Machine-learning estimates for real and hypothetical materials.

With ML-r²SCAN shifted to the HSE06 gap, we obtain for HfO$_6$SrTe (P-31c) a linear absorption coefficient (direct transitions, 589 nm) of 0.0 per μm.

With ML-r²SCAN shifted to the HSE06 gap with spin–orbit coupling, we obtain for La3FePo3Te3 (Cmc21) a birefringence in the long-wavelength limit of 0.211.